Neural-network predictions for possibly hypothetical materials (not first-principles results):

Crystal & Symmetry & Theory & Result \\
\hline
Rh$_2$AuZn$_3$ & No. 123 & ML-r²SCAN & plasma frequency ω$_p$ 5.44 eV \\
PuUTl$_8$Se$_8$ & No. 4 & ML-r2SCAN+rVV10 & CBM effective mass 9.8 m_e \\